Surrogate-model predictions

compound  functional  remark  work of separation per unit area [J/m^2]
film of ZrPtGe(001) (Pnma) on Co2MnGe(111) (Fm-3m)  ML-predicted r²SCAN+rVV10  -  4.6
film of PtSe2(0001) (P-3m1) on WSe2(0001) (P6_3/mmc)  ML-predicted r²SCAN+rVV10  this method failed a lab check: work of separation  0.33